Crystal & Symmetry & Functional & Density of electronic states at εF [per eV per atom] \\
\hline
Au3AgPt3 & P6_3/m, No. 176 & ML-r²SCAN & 0.516 \\
BiSc6Te4 & Cmcm, No. 63 & ML-r²SCAN & 0.684 \\
Sr4In6Ag8B2Pd5 & Cm, No. 8 & ML-r²SCAN & 0.387 \\
Sc3SrCa2 & P4/mmm & ML-r²SCAN & 0.92 \\
Eu2NbTi3N2 & P3m1, No. 156 & ML-r²SCAN & 0.702 \\
YB2C & R-3m, No. 166 & ML-r²SCAN & 0.169 \\
Ni7Co3Fe14 & R3m, No. 160 & ML-r²SCAN & 0.699 \\
Rh2PtRu2Fe10Ba & Cm, No. 8 & ML-r²SCAN & 0.600 \\